Learned estimates of DFT results for real and hypothetical materials.

ML-r2SCAN with HSE06 band edges gives a La vacancy defect in In₂La₂SrO₇ (space group P4₂/mnm) (remark: further charges may be stable) a (1+/0) CTL above the VBM of 0.6 eV. ML-r2SCAN+rVV10 gives In (101) on Ti-terminated Ti₂GaC (0001) (remark: this method failed a lab check) a reversible work per unit area to separate the interface into two free surfaces of 3.2 J/m^2. ML-r2SCAN with HSE06's shift gives glassy 58.8SiO₂-23.5TiO₂-10Al₂O₃-7.6La₂O₃ (mol%) (remark: a learned potential made the glass; this method failed a lab check) a predicted Tauc gap energy ET of 4.6 eV. ML-r2SCAN+rVV10 gives monolayer MoTe2 on Ta(110) an unrelaxed work of adhesion of 1.6 J/m^2. ML-r2SCAN+rVV10 with HSE06 band edges gives Ni (001) on LaScO₃ (100) a Schottky barrier to the conduction band of 2.3 eV. ML-HSE06 gives the (101̄) surface plane of PbAgF₆ (space group P1̄) (from the bulk band edges) an ionization energy of 10.2 eV. an ML model of a learned potential predicts that amorphous As9Ge8S83 has a density (d) of 2.3 g/cc. ML-r2SCAN+rVV10 with HSE06 band edges gives Cu (111) on LiCl (110) a Schottky barrier to the conduction band of 3.9 eV. ML-r²SCAN predicts that yttrium disulfide (space group P2₁/c) has a ΔHf of -2.0 eV per atom. ML-r2SCAN with hybrid band edges predicts that the interface between amorphous Sm₀.₉Nb₀.₁O₁.₆ and 1L-MoTe₂ (remark: a learned potential made the glass; this method failed a lab check; 4f levels left out) has a conduction band discontinuity (Sm₀.₉Nb₀.₁O₁.₆ relative to MoTe₂) of 2.6 eV. ML-r2SCAN+U gives Pd₂NiK₂O₆ (space group C2/m) an effective mass of electrons of 2.0 m₀. an ML model of a dielectric-dependent hybrid + SOC predicts that β-In0.25Ga1.75O3/β-Al0.25In0.5Ga1.25O3 on β-Ga2O3(001) (remark: this method failed a lab check) has a barrier height for electrons going from β-In₀.₂₅Ga₁.₇₅O₃ to β-Al₀.₂₅In₀.₅Ga₁.₂₅O₃ of 0.0 eV.